Approximate values from a learned model for materials that may not exist (not first-principles results)

Q: What does ML-DFT-r2SCAN give for monoclinic Cu₂HfSe₃ [C2/m, monoclinic] (temperature: 300)?
A: The isotropic average of the lattice thermal conductivity tensor at 300 K without isotopic disorder (phonon Boltzmann equation, r2SCAN meta-GGA) is 1.44 W m-1 K-1.